A fitted model's guesses (not simulated directly).

Pr(HF)(BF₄)₂F in P2₁/m, #11, migration of the hydrogen interstitial, ion charge: 1, path: the easiest by ML-HSE06 on a learned potential's paths → migration barrier 0.25 eV
MgInO₂ in R-3m, #166, migration of the magnesium interstitial, ion charge: 1, path: the easiest by ML-HSE06 on a learned potential's paths → migration barrier 0.95 eV
Cs₃Ga₂BTe₂S₄ in C2/c, #15, vacancy-mediated boron self-diffusion, ion charge: 2, path: the easiest by ML-HSE06 on a learned potential's paths → migration barrier 1.08 eV
Ca₂Hg₂Ti₃GeO₁₂ in P2₁/c, #14, migration of the germanium interstitial, ion charge: -1, path: the easiest by ML-r2SCAN on a learned potential's paths → migration barrier 1.19 eV
Ca₅(BO₃)₃F in Cm, #8, migration of the fluorine interstitial, ion charge: -1, path: the easiest by ML-r2SCAN on a learned potential's paths → migration barrier 0.11 eV
ScFe₄O₉ in P4/n, #85, vacancy-mediated scandium self-diffusion, ion charge: 2, path: the easiest by ML-HSE06 on a learned potential's paths → migration barrier 2.36 eV
HfGe in Pnma, #62, vacancy-mediated germanium self-diffusion, path: the easiest by ML-r2SCAN on a learned potential's paths → migration barrier 0.71 eV
calcium monosulfide in Fm-3m, #225, migration of the sulfur interstitial, path: the easiest by ML-r2SCAN+rVV10 on a learned potential's paths → migration barrier 0.34 eV
RuV2O5 in C2, O migration by the vacancy mechanism, path: the easiest by ML-r2SCAN+U on a learned potential's paths → migration barrier 1.12 eV
GaInAs2 in I-42d, In migration by the interstitial mechanism, charge: 3, path: the easiest by ML-HSE06 on a learned potential's paths → migration barrier 0.77 eV
TiV₂AuN in P4/mmm, #123, vacancy-mediated nitrogen self-diffusion, path: the easiest by ML-r2SCAN on a learned potential's paths → migration barrier 3.36 eV
Ba₂ZnO₃ in C2/c, #15, vacancy-mediated oxygen self-diffusion, ion charge: -2, path: the easiest by ML-r2SCAN on a learned potential's paths → migration barrier 0.55 eV
BaY₂TiO₆ in Cmcm, #63, vacancy-mediated titanium self-diffusion, ion charge: 2, path: the easiest by ML-HSE06 on a learned potential's paths → migration barrier 2.07 eV
MgMoO4 in P2/c, Mg migration by the vacancy mechanism, charge: 2, path: the easiest by ML-HSE06 on a learned potential's paths → migration barrier 1.52 eV
lanthanum orthoarsenate in P2₁/c, #14, vacancy-mediated oxygen self-diffusion, ion charge: -2, path: the easiest by ML-r2SCAN on a learned potential's paths → migration barrier 0.54 eV
La₆CS₅ in C2/m, #12, vacancy-mediated lanthanum self-diffusion, path: the easiest by ML-r2SCAN+rVV10 on a learned potential's paths → migration barrier 1.91 eV
ZrCu in Pmna, #53, vacancy-mediated zirconium self-diffusion, path: the easiest by ML-r2SCAN on a learned potential's paths → migration barrier 0.70 eV
Zn4HfN4 in Pnnm, Zn migration by the interstitial mechanism, charge: 2, path: the easiest by ML-r2SCAN on a learned potential's paths → migration barrier 0.51 eV
Fr₆Cs₃KV₂ in P222₁, #17, migration of the potassium interstitial, path: the easiest by ML-r2SCAN on a learned potential's paths → migration barrier 0.27 eV
Mn₅ZnGa₂ in I4/mcm, #140, vacancy-mediated manganese self-diffusion, path: the easiest by ML-r2SCAN on a learned potential's paths → migration barrier 0.82 eV
Os₃C in P-4m2, #115, vacancy-mediated osmium self-diffusion, path: the easiest by ML-r2SCAN on a learned potential's paths → migration barrier 2.79 eV
Ca3Hf2O7 in Ccce, O migration by the interstitial mechanism, charge: 2, path: the easiest by ML-HSE06 on a learned potential's paths → migration barrier 1.12 eV
ZrPdP in Pnma, #62, migration of the palladium interstitial, path: the easiest by ML-r2SCAN on a learned potential's paths → migration barrier 0.57 eV
Ta₅Sn₃Sb₂ in P6₃/mmc, #194, vacancy-mediated tin self-diffusion, path: the easiest by ML-r2SCAN on a learned potential's paths → migration barrier 1.58 eV